# Output of a DFT surrogate for real and hypothetical materials (not first-principles results)

* Be₇Zn₇Sn₈Mo₅W₅N₈ (space group #1): ML-r2SCANh predicted E_gap 0.07 eV